BaCaWF7 [P21/c] was studied in ML-r2SCAN+U and HSE06, where its εs equals 8.1.
Zn6Cd3In4Ga2S18 [P3m1] was studied in ML-r2SCAN+rVV10, where its εs equals 10.9.
Within ML-r2SCAN, the copper molybdenum oxide Cu3MoO6 [P2_1/c] is found to have an εs of 21.6.
Within ML-r2SCAN and r2SCAN+rVV10, Ag2 Hg1 S2 Se1 Si1 Te1 [C2] is found to have an εs of 14.2.
Sb1 Sc1 Se3 [R3m] was studied in ML-r2SCAN+rVV10, where its εs equals 42.1.
Within ML-r2SCAN and r2SCAN+rVV10, the silver gallium aluminum phosphide AgGaAlP5 [I-4] is found to have an εs of 11.8.
Within ML-r2SCAN, the sodium gallium tin oxide NaGaSn2O6 [C2/c] is found to have an εs of 10.2.
Within ML-r2SCAN, with HSE06's ε∞, As1 K3 O3 S1 [R3c] is found to have an εs of 6.30.
Within ML-r2SCAN and HSE06, Ac1 Cu1 Mn3 O12 Ti1 [P-1] is found to have an εs of 18.2.
Al4 Ba3 Ir2 O21 Sc6 [Pbam] was studied in ML-r2SCAN, where its εs equals 15.8.
Within ML-r2SCAN and r2SCAN+rVV10, the potassium copper protactinium selenide KCuPaSe3 [Cmcm] is found to have an εs of 12.0.
the calcium manganese oxide CaMn8O16 [Pc] was studied in ML-r2SCAN+U, with HSE06's ε∞, where its εs equals 17.0.
Within ML-r2SCAN, the sodium lithium beryllium arsenide Na2LiBe3As3 [P-31m] is found to have an εs of 13.0.
Within ML-r2SCAN, Br2 Cl1 Ho3 O12 Sc6 [C2/m] is found to have an εs of 13.8.
Within ML-r2SCAN, Ag2 Na1 O8 P2 Sc1 [P-3m1] is found to have an εs of 13.6.
Within ML-r2SCAN, niobium(V) oxide [Cmcm] is found to have an εs of 16.7.